Estimates for ideal, clean interfaces

| formula | method | remark | result |
|---|---|---|---|
| P6/mmm TiB2(10-11) on Pnma GeSe(100) | ML-predicted r2SCAN+rVV10 | this method failed a lab check: work of separation | work of separation per unit area 1.4 J/m² |
| ScPd3(110)/V2MoO8(010) stack | ML-predicted r2SCAN+rVV10 | this method failed a lab check: work of separation | work of separation per unit area 3 J/m² |
| Ca(001) on W2C(101) (ζ-Fe2N structure) | ML-predicted r2SCAN+rVV10 | this method has passed no lab check, and failed one on pairs that react | interface separation energy 2.3 J/m² |
| Im-3m Li(110) on P63/mcm Zr5Al3C(10-11) | ML-predicted r2SCAN+rVV10 | - | work of separation per unit area 1.9 J/m² |
| MoB2(10-14)/ThRh3(111) stack | ML-predicted r2SCAN+rVV10 | - | work of separation per unit area 3.8 J/m² |
| TaSb2(20-1)/Ag2SiO3(011) stack | ML-predicted r2SCAN+rVV10 | this method failed a lab check: work of separation | work of separation per unit area 1.3 J/m² |
| Pm-3m LaZn(100) on Fm-3m SrTe(100) | ML-predicted r2SCAN+rVV10 | this method failed a lab check: work of separation | work of separation per unit area 0.7 J/m² |
| AgMg(110)/C(110) (diamond structure) interface | ML-predicted r2SCAN+rVV10 | this method failed its lab check | interface separation energy 2.3 J/m² |